# Properties predicted by machine learning (not simulated directly)

CuBe2BSe4 in I-4, (110) surface
functional: ML-r2SCAN
surface energy σ: 0.47 J/m^2